| Formula | Symmetry | System | Theory | Remark | Result |
|---|---|---|---|---|---|
| F-43m CdSe(110) on R-3m KTbS2(10-14) | - | - | ML-r²SCAN+rVV10 with HSE06 band edges | 4f levels left out | ΔE$_{v}$ (CdSe relative to KTbS$_{2}$) 0.48 eV |
| amorphous SiO2/HfO2 with an oxide layer of 50% Ag and 50% La | - | - | ML-r²SCAN | a learned potential made the glass; this method failed a lab check; the HfO2 is largely crystalline | threshold voltage shift -0.872 V |
| amorphous SiO2/HfO2 with an oxide layer of 75% Al and 25% Tl | - | - | ML-r²SCAN | a learned potential made the glass; this method failed a lab check; the HfO2 is largely crystalline | threshold voltage shift -0.313 V |
| I$\bar{4}$2d CuBS$_{2}$(103) with a P6$_{3}$/mmc LaSeF(0001) overlayer | - | - | ML-r²SCAN+rVV10 | this method failed a lab check | interfacial work of separation 0.60 J m-2 |
| strontium zinc phosphide (SrZn$_{2}$P$_{2}$) | No. 164 | (0001)-oriented surface, from the bulk band edges | ML-HSE06 | - | ionization potential 4.87 eV |
| MnKVF6 | C2 | - | ML-r²SCAN+U | without LO-TO splitting | ω$_{max}$(Γ) 548 cm⁻¹ |
| In0.25Al0.625Ga0.125As0.25P0.75/InAs0.25P0.75 on InP(001) | - | - | ML-HSE06 with spin–orbit coupling | this method failed a lab check | ΔE$_{v}$ (In$_{0.25}$Al$_{0.625}$Ga$_{0.125}$As$_{0.25}$P$_{0.75}$ relative to InAs$_{0.25}$P$_{0.75}$) -0.12 eV |
| LaScO$_{3}$/SrSn$_{0.75}$Zr$_{0.25}$O$_{3}$, strained to Sr$_{0.5}$Pb$_{0.5}$ZrO$_{3}$ (001) | - | - | an ML model of a dielectric-dependent hybrid with spin–orbit coupling | this method failed a lab check | ΔE$_{v}$ (LaScO$_{3}$ relative to SrZr$_{0.25}$Sn$_{0.75}$O$_{3}$) 0.57 eV |
| calcium lanthanum arsenide (Ca$_{3}$LaAs$_{3}$) | No. 161 | - | ML-DD-r²SCANH | - | predicted E$_{gap}$ 1.61 eV |
| yttrium gallium nickel oxide (Y$_{4}$Ga$_{6}$Ni$_{10}$O$_{25}$) | No. 5 | - | ML-r²SCAN+U | - | predicted E$_{gap}$ 2.80 eV |
| Zn$_{5}$SCl$_{4}$(1 1 0) slab | No. 88 | - | ML-r²SCAN | - | specific surface energy 0.16 J m-2 |
| calcium telluride (CaTe$_{2}$) | No. 15 | - | ML-r²SCAN | - | bulk elastic modulus 31.3 GPa |